At the ML-r2SCAN+rVV10 level, the (100) surface of ZnAl2SiAs4 [P-42m] shows a surface energy γ of 0.97 J/m².
At the ML-r2SCAN+rVV10 with HSE06 band edges level, the wolframite-type ZnWO₄(010)/TiAl(101) interface shows an n-type barrier height of 0.35 eV.
At the ML-r2SCAN+rVV10 with HSE06 band edges level, 1L-MoS₂/Ru(11-20) (remark: this method failed a lab check) shows an n-type barrier height of 0.95 eV.
According to ML-BEEF-vdW, on RPBE's structures, TlGaTe₃(010) surface [Cc, No. 9] has a BEEF-vdW hydrogen adsorption energy E_ads of 0.64 eV.
According to ML-r2SCAN+rVV10, orthorhombic Ca₃Ti₂O₇(100) grown on cubic MgAl₂O₄(100) (remark: this method failed a lab check) has a work of separation W_sep of 2.18 J/m².
At the ML-r2SCAN with HSE06 band edges level, an Al vacancy defect (Vac_Al) in CdAl₄P₄S [I-4, No. 82] (in the growth that favours it most) (remark: further charges may be stable) shows a defect formation energy at mid-gap of 3.44 eV.
At the ML-DFT-r2SCAN level, Ti₂V₃In [P4/mmm, No. 123] shows an unscreened plasma frequency of 2.18 eV.
According to ML-DFT-r2SCAN, Tl₂Al₂Sb₂O₇(11-20) surface [P-3m1, No. 164] has an ionization energy of 5.91 eV.
According to ML-r2SCAN with HSE06 band edges, a film of RhTe₂ on AlN(10-10) (remark: this method failed a lab check) has an n-type barrier height of 3.02 eV.
According to ML-DFT-r2SCAN, DyMgZn₂CuPd₃ [Pm, No. 6] has an intraband plasma energy at the r2SCAN level of 5.02 eV.
According to ML-DFT-r2SCAN, Mg₂SO [P3m1, No. 156] has a modulus of rigidity (G) of 31.0 GPa.
According to ML-r2SCAN+rVV10, hexagonal PtSb(10-11) grown on rhombohedral B₆As(0001), fit 2 (remark: this method failed a lab check) has a work of separation W_sep of 2.88 J/m².